Surrogate-model predictions

1. film of Fm$\bar{3}$m Pt(100) on P6$_{3}$/mmc Ta$_{4}$AlC$_{3}$(0001): ML-r2SCAN+rVV10 separation work 6.64 J/m²